# Values estimated by a neural network for known or invented materials

With ML-r2SCAN, we obtain for the neutral point defect V_{O} in Mn3Mo7O20 (Cmmm, #65) (O-rich conditions) a formation enthalpy of 4.1 eV.
With ML-r2SCAN, we obtain for a-Si0.83Te0.17O0.743N0.838 (remark: a learned potential made the glass) a low-frequency dielectric constant of 8.
Calculations on the point defect As_{S} in AgScP2S6 (P-31c, #163) with ML-HSE06 (remark: further charges may be stable) yield a (1+/0) defect level above the top of the valence band of 0.5 eV.
With ML-r2SCAN, we obtain for TiP on InGaP2(001) an areal energy density of the interface of 1.0 J m⁻².
Calculations on Ti3MnAl2C (Fd-3m) with ML-r2SCAN yield an estimated E_gap of 0.0 eV.
With ML-r2SCAN+rVV10, we obtain for glassy Al2O3–SnO2–P2O5–Li2O (53.8 mol% Al2O3, 31.9 mol% SnO2, 7.6 mol% P2O5, 6.7 mol% Li2O) (remark: a learned potential made the glass) a material density of 3.9 g/cm3.
Calculations on the (011) facet of CaVO2(AsO4) (P21/c, #14) (from the bulk band edges) with ML-r2SCAN yield an ionization potential of 7.9 eV.
With ML-r2SCAN+rVV10, we obtain for glassy In2O3–SnO2–SiO2–Ga2O3 (31.3 mol% In2O3, 36.7 mol% SnO2, 27.2 mol% SiO2, 4.8 mol% Ga2O3) (remark: a learned potential made the glass) a Young's modulus of elasticity of 103 GPa.
With ML-r2SCAN+rVV10, we obtain for MnTaS4 (P2/m, #10) a modulus of rigidity of 23 GPa.
Calculations on Mn3O2(OH)2 (I213, #199) with ML-r2SCAN+U and HSE06 yield a low-frequency dielectric constant of 10.
Calculations on Ag2FeP2S6 (C2/c, #15) with ML-r2SCAN+rVV10 (remark: without LO-TO splitting) yield a highest Γ-point phonon frequency of 568 cm^-1.
Calculations on Zr4C3N (R-3m) with ML-PBEsol yield a bulk modulus of 243 GPa.
Calculations on FeIn2Se3S (P21/c, #14) with ML-r2SCAN+rVV10 yield a CBM effective mass of 0.7 m0.
With ML-r2SCAN+rVV10, we obtain for Pm-3m CoAl(100) on P4/mmm FePd(001) (remark: this method failed a lab check) a work of separation W_sep of 5.7 J m⁻².
With ML-r2SCAN+rVV10, we obtain for RhTe(10-10) on a LaCrO3(100) substrate (remark: this method failed a lab check) a work of separation W_sep of 0.6 J m⁻².
With ML-r2SCAN, we obtain for Sr6Ca8ZnGa2Ag2 (P4mm, #99) a modulus of rigidity of 13 GPa.